Pb3MnO5 in P1, triclinic by ML-DFT-r2SCAN -> elastic shear modulus 19.3 GPa
Ba3Y3As3RuRh3 in P3 by ML-DFT-r2SCAN -> bare plasma frequency ωpl 2.35 eV
Hf2Zn5Ga3NiRh6 in P2_1/m, monoclinic by ML-DFT-r2SCAN -> bare plasma frequency ωpl 3.33 eV
Na3Th6InAs10 in P2/c, monoclinic by ML-r2SCAN+rVV10 -> ΔEf -1.20 eV per atom
Na4Mg3H10 in P3m1, trigonal, at 300 K by ML-DFT-r2SCAN -> isotopically pure κph 3.6 W/m·K
amorphous B25Co47Ni28 by ML-DFT-r2SCAN (remark: a learned potential made the glass) -> density 8.24 g cm⁻³
PdV2S5 in C2/m, monoclinic by ML-DFT-r2SCAN -> estimated E_gap 0.00 eV
Ir(001) on Ti5Si3(10−10) (Mn5Si3 structure) by ML-r2SCAN+rVV10 (remark: this method failed a lab check) -> interfacial work of separation 5.86 J/m2
Zr2Al5Co12NiOs2 in F-43m, cubic by ML-DFT-r2SCAN -> compression modulus 192 GPa
TaRh2Cu in Fm-3m, cubic by ML-DFT-r2SCAN (remark: without LO-TO splitting) -> highest-frequency Γ mode without LO–TO splitting 216 cm-1
ZnSe/In0.5Ga0.5As0.125P0.875 heterostructure, coherently strained to (001)-oriented GaAs by ML-HSE06 + SOC (remark: this method failed a lab check) -> valence band offset ΔEv (positive if lower in In0.5Ga0.5As0.125P0.875) -0.50 eV
amorphous Co41Fe27Ir32 by ML-DFT-r2SCAN (remark: a learned potential made the glass) -> density 12.63 g cm⁻³
amorphous Si0.45Al0.34Zr0.21O1.83 by ML-r2SCAN+rVV10 (remark: a learned potential made the glass) -> density 3.16 g cm⁻³
BaY2S4 in P-6, hexagonal by ML-r2SCAN+rVV10 -> estimated E_gap 2.07 eV
Cd2Be3S5 in C2, monoclinic by ML-r2SCAN+rVV10 -> estimated E_gap 3.21 eV
TiSnO4 in Cm, monoclinic, Ni(Sn) by ML-r2SCAN with HSE06 band edges (remark: further charges may be stable) -> (-/0) thermodynamic transition level above the valence band edge 1.33 eV